Approximate values: calculated results with some random noise added.

Estimated electron barrier from the lower sheet into the upper for a bilayer with MgBr₂ on top of MoSi₂N₄ (approximate r2SCAN+rVV10 with HSE06 band edges): about 0.83 eV.
This section concerns the Sc–Mg complex (Sc(Zr)–Mg(Zr)) in monoclinic ZrO₂ (No. 14), whose lowest energy found relative to the nearest pair (charge -3, 4.56 Å apart) in approximate r²SCAN is -0.09 eV.
The approximate r²SCAN value of the transition level above valence band (+1/0) for the F–Zr complex (Fᵢ–Zr(Hf)) in baddeleyite-type HfO₂ (remark: Zr_Hf–F_i(+1) can rearrange into a lower defect; the host may rearrange around Zr_Hf–F_i(0); Zr_Hf–F_i can rearrange into a lower defect) is 0.1 eV.
Within the approximate r²SCAN approximation, the segregation energy (from the interior of AlAs) for Si replacing Al or Ga at the interface of AlAs grown on GaAs(001) (1.56×10¹⁴ per cm²) takes the value about 0.0 eV.
When a bilayer with WSSe on top of MoS₂ (remark: this method failed a lab check: barrier for holes) is treated with approximate r2SCAN+rVV10 with HSE06 band edges, the hole barrier from the lower sheet into the upper is -1.31 eV.
Method: approximate HSE06; property: segregation energy (from the interior of Si); structure: Be in place of Ge or Si at the interface of Ge on Si(111) (1.95×10¹⁴ per cm²); value: -1.32 eV.
For the vacancy–Nb complex (V(O)–Nb(Hf)) in baddeleyite-type HfO₂, the approximate r²SCAN lowest energy found relative to the nearest pair (charge +3, 4.52 Å apart) is -0.14 eV.
